* Ga$_{6}$RhRuLa$_{2}$ in Immm: ML-r2SCAN meta-GGA electrical resistivity times electron mean free path (ρ·λ) for transport along the best axis 24.7 ×10⁻¹⁶ Ω m²
* Ta$_{6}$IFe in I4/mmm: ML-r2SCAN meta-GGA electrical resistivity times electron mean free path (ρ·λ) for transport along the best axis 14.4 ×10⁻¹⁶ Ω m²
* Sr3CaIr8 in R3m: ML-r2SCAN meta-GGA electrical resistivity times electron mean free path (ρ·λ) for transport along the best axis 15.7 ×10⁻¹⁶ Ω m²
* InPtRhGa in I-4m2: ML-r2SCAN meta-GGA electrical resistivity times electron mean free path (ρ·λ) for transport along the best axis 6.55 ×10⁻¹⁶ Ω m²
* Nb$_{3}$CrV$_{2}$ in Cmmm: ML-r2SCAN meta-GGA electrical resistivity times electron mean free path (ρ·λ) for transport along the best axis 6.24 ×10⁻¹⁶ Ω m²
* ZnRh$_{2}$La$_{6}$ in C2/m: ML-r2SCAN meta-GGA electrical resistivity times electron mean free path (ρ·λ) for transport along the best axis 19.2 ×10⁻¹⁶ Ω m²
* Sc2ZrRu5Be2 in P4/mbm: ML-r2SCAN meta-GGA electrical resistivity times electron mean free path (ρ·λ) for transport along the best axis 7.1 ×10⁻¹⁶ Ω m²
* Au$_{2}$Pd$_{12}$Sn$_{5}$VSr$_{4}$ in P-6m2: ML-r2SCAN meta-GGA electrical resistivity times electron mean free path (ρ·λ) for transport along the best axis 18.2 ×10⁻¹⁶ Ω m²
* Ag$_{2}$GaBa$_{8}$ in C2/m: ML-r²SCAN+rVV10 electrical resistivity times electron mean free path (ρ·λ) for transport along the best axis 44.4 ×10⁻¹⁶ Ω m²
* RhRuV in P6$_{3}$/mmc: ML-r2SCAN meta-GGA electrical resistivity times electron mean free path (ρ·λ) for transport along the best axis 10.2 ×10⁻¹⁶ Ω m²
* Mg$_{8}$CaSr$_{3}$ in R3m: ML-r2SCAN meta-GGA electrical resistivity times electron mean free path (ρ·λ) for transport along the best axis 15.5 ×10⁻¹⁶ Ω m²
* Bi3In3S8 in R-3m: ML-r2SCAN meta-GGA electrical resistivity times electron mean free path (ρ·λ) for transport along the best axis 33.7 ×10⁻¹⁶ Ω m²
* La$_{6}$SeN$_{3}$F$_{2}$ in C2/m: ML-r2SCAN meta-GGA electrical resistivity times electron mean free path (ρ·λ) for transport along the best axis 17.8 ×10⁻¹⁶ Ω m²
* Mg$_{2}$YLa in Amm2: ML-r2SCAN meta-GGA electrical resistivity times electron mean free path (ρ·λ) for transport along the best axis 19.9 ×10⁻¹⁶ Ω m²
* AgIn$_{6}$Al$_{3}$Mg$_{2}$Ba in R-3m: ML-r2SCAN meta-GGA electrical resistivity times electron mean free path (ρ·λ) for transport along the best axis 13.2 ×10⁻¹⁶ Ω m²
* Sn$_{4}$Hf$_{3}$La$_{2}$ in P2$_{1}$/c: ML-r2SCAN meta-GGA electrical resistivity times electron mean free path (ρ·λ) for transport along the best axis 28.8 ×10⁻¹⁶ Ω m²
* Sn$_{2}$Co$_{3}$Ti$_{2}$ in R3m: ML-r2SCAN meta-GGA electrical resistivity times electron mean free path (ρ·λ) for transport along the best axis 26.2 ×10⁻¹⁶ Ω m²
* La4SbSeS2 in P2/m: ML-r²SCAN+rVV10 electrical resistivity times electron mean free path (ρ·λ) for transport along the best axis 22.8 ×10⁻¹⁶ Ω m²
* InRh$_{3}$ in P6$_{3}$/mmc: ML-r2SCAN meta-GGA electrical resistivity times electron mean free path (ρ·λ) for transport along the best axis 9.1 ×10⁻¹⁶ Ω m²
* ZnRhSrP in P4/nmm: ML-r²SCAN+rVV10 electrical resistivity times electron mean free path (ρ·λ) for transport along the best axis 12.8 ×10⁻¹⁶ Ω m²
* SnCoLa$_{4}$ in C2/m: ML-r2SCAN meta-GGA electrical resistivity times electron mean free path (ρ·λ) for transport along the best axis 23.1 ×10⁻¹⁶ Ω m²
* SnTaAl in I4/mmm: ML-r2SCAN meta-GGA electrical resistivity times electron mean free path (ρ·λ) for transport along the best axis 14.2 ×10⁻¹⁶ Ω m²
* CoCrSi in Pnma: ML-r2SCAN meta-GGA electrical resistivity times electron mean free path (ρ·λ) for transport along the best axis 57.6 ×10⁻¹⁶ Ω m²
* Hf$_{3}$ClN in Cmcm: ML-r2SCAN meta-GGA electrical resistivity times electron mean free path (ρ·λ) for transport along the best axis 18.3 ×10⁻¹⁶ Ω m²
* Au$_{5}$Bi$_{4}$Ga$_{5}$Ce$_{4}$Ca$_{2}$ in Imm2: ML-r2SCAN meta-GGA electrical resistivity times electron mean free path (ρ·λ) for transport along the best axis 40.9 ×10⁻¹⁶ Ω m²
* AlNi$_{6}$Zr$_{2}$ in P-3m1: ML-r2SCAN meta-GGA electrical resistivity times electron mean free path (ρ·λ) for transport along the best axis 12.8 ×10⁻¹⁶ Ω m²
* YbKS$_{2}$ in R-3m: ML-r2SCAN meta-GGA electrical resistivity times electron mean free path (ρ·λ) for transport along the best axis 95 ×10⁻¹⁶ Ω m²
* GaRh$_{7}$Se$_{2}$ in I4/mmm: ML-r2SCAN meta-GGA electrical resistivity times electron mean free path (ρ·λ) for transport along the best axis 11.2 ×10⁻¹⁶ Ω m²
* Ta4NbZn in C2/m: ML-r2SCAN meta-GGA electrical resistivity times electron mean free path (ρ·λ) for transport along the best axis 8.3 ×10⁻¹⁶ Ω m²
* HoNiIn5 in P4/mmm: ML-r2SCAN meta-GGA electrical resistivity times electron mean free path (ρ·λ) for transport along the best axis 12.6 ×10⁻¹⁶ Ω m²
* W2CaGe in P4mm: ML-r2SCAN meta-GGA electrical resistivity times electron mean free path (ρ·λ) for transport along the best axis 18.3 ×10⁻¹⁶ Ω m²
* AuMgScCa in Amm2: ML-r2SCAN meta-GGA electrical resistivity times electron mean free path (ρ·λ) for transport along the best axis 14.8 ×10⁻¹⁶ Ω m²